Learned estimates of DFT results (not simulated directly).

At the ML-r²SCAN+rVV10 and r²SCAN level, Ca2SnSe2S2 in Ama2, no. 40 shows a largest harvesting figure of 6.1 GPa.
According to ML-r²SCAN+rVV10, BaSrAg2As2 in P-3m1 has a cohesive energy of 3.7 eV/atom.
According to ML-DFT (r2SCAN), MgAu2Ga in R-3m, no. 166 has a resistivity times mean free path along best axis of 10 ×10⁻¹⁶ Ω m².
According to ML-DFT (r2SCAN), Y2MgAs2 in Cmmm, no. 65 has an interband ε2 (0.75 eV) of 10.
According to ML-DFT (r2SCAN), Hf3Pt3Pb in P6/mmm has an interband ε2 (1 eV) of 32.
According to ML-r²SCAN+rVV10, C8H8Cl2N4Pt in P-1, no. 2 has a distance to the next valence band of 0.06 eV.
At the ML-DFT (r2SCAN) level, Tl3Pt2Ag in P4/mmm, no. 123 shows an interband ε2 (1.25 eV) of 24.
According to ML-r²SCAN+rVV10, Al6GeSe10 in C2 has a distance to the next conduction band of 0.2 eV.